Within ML-r2SCAN with HSE06's shift, amorphous potassium aluminum oxide (K0.56Al0.44O0.94) (remark: a learned potential made the glass; this method failed a lab check) is found to have a predicted Tauc gap of 4.29 eV.